Source of all values: a machine-learned model estimating the named method's output, not calculations or measurements. Some random noise has been added.

Within the surrogate HSE06 approximation, the association energy for neutral defects (positive means attraction) for Sb on Ge's site next to Sr on Ge's site in diamond-cubic Ge (Fd-3m) takes the value 1.29 eV.
The surrogate HSE06 value of the pair binding energy for neutral defects (energy released on pairing) for the Cr_Si–Feᵢ pair in zinc-blende Si₀.₅Ge₀.₅ (alloy with ordered site occupancy) is 2.30 eV.
For the (F_i + Ti_Ge) complex in diamond-cubic germanium (Fd-3m), the association energy (neutral pair from neutral constituents, energy cost of separating the pair) expected from surrogate HSE06 is about 1.9 eV.
For a system consisting of the tin-niobium pair (Sn_Si–Nb_i) in silicon-I, the surrogate HSE06 Eb for neutral defects (energy cost of separating the pair) is 0.4 eV.
The surrogate HSE06 value of the association energy (positive means attraction) for neutral defects for the complex formed by a S interstitial and a Ga dopant on a Si site in zinc-blende SiGe (an ordered alloy) is 0.44 eV.
Q: What is the surrogate HSE06 binding energy of the complex for neutral defects (energy cost of separating the pair) for Be on Si's site next to Mn on Ge's site in zinc-blende SiGe (F-43m, an ordered alloy)? A: about 0.4 eV.
The value we adopt for the surrogate HSE06 sequential binding energy (energy with which the preformed neutral cluster holds one further neutral interstitial) of a single Fe interstitial attached to a cluster of four S substituted next to a vacancy in α-Ge is 1.6 eV.
The surrogate HSE06 functional places the interstitial-to-cluster binding energy for the complex formed when the Mn_i defect joins the vacancy-centred Al3V cluster in Ge (remark: all defects neutral) at about 2.86 eV.
The surrogate HSE06 number for the total neutral-cluster binding energy of a complex of one vacancy and two Bi and one Te on adjoining lattice sites in germanium (Ge) is 5.8 eV.
For the binding energy (positive if they attract) (between neutral defects) of S in an interstitial position neighboring substitutional N in diamond cubic silicon, surrogate HSE06 yields 2.5 eV.
At the surrogate HSE06 level, the sequential binding energy (energy with which the preformed neutral cluster holds one further neutral interstitial) for diamond-cubic germanium (Fd-3m) containing the N interstitial attached to the vacancy-dopant cluster BV is 3.2 eV.
For reference, the surrogate HSE06 binding energy (positive if they attract) (between neutral defects) for a pair made of Te on a lattice site and La on a lattice site in α-germanium is 2.0 eV.
If you need the pair binding energy (positive = bound) for neutral pair from neutral constituents for a substitutional Bi atom paired with a substitutional W atom in Si, surrogate HSE06 gives about 1.8 eV.
Here the complex binding energy (energy released on pairing) for neutral defects for a Cr–In defect pair (CrGe–InGe) in α-Ge is given by surrogate HSE06 as 0.1 eV.
Surrogate HSE06 predicts the pair binding energy (neutral defects, > 0 is attractive) for the complex formed by a substitutional lithium impurity and a substitutional strontium impurity in diamond-cubic Ge (Fd-3m) to be 2.80 eV.
Our surrogate HSE06 estimate of the interstitial detachment energy (cost of moving the added interstitial far from the cluster, all species neutral) for an extra Pd atom between lattice sites trapped by a vacancy with one N on neighbouring lattice sites in diamond-cubic Ge (Fd-3m) is about 3.12 eV.
When Mg on Si's site next to interstitial H in zinc-blende SiGe (F-43m, an ordered alloy) is treated with surrogate HSE06, the complex binding energy (isolated defects minus complex) for neutral defects is 1.6 eV.
Next is a cluster of one C and three Mg substituted next to a vacancy in diamond-cubic Ge (Fd-3m) (remark: all defects neutral), where surrogate HSE06 puts the total binding energy at about 2.3 eV.
